Surrogate-model predictions

- hexagonal GaN, Cl on N's site next to O on N's site: estimated HSE06 complex binding energy, Cl_N(+2) + O_N(+1) → Cl_N–O_N(+3) -0.82 eV
- monoclinic ZrO2, nearest-neighbor pair of Ga on the Zr site and Fe on the Zr site: surrogate HSE06 (remark: shallow levels aren't counted) energy of the +2/+1 transition above the valence band top 0.31 eV